# A fitted model's guesses for real and hypothetical materials (not calculations)

ML-r2SCAN run on CaCu/a-Al2O3 gate stack (remark: a learned potential made the glass; this method failed a lab check) finished: gate electrode EWF = 3.31 eV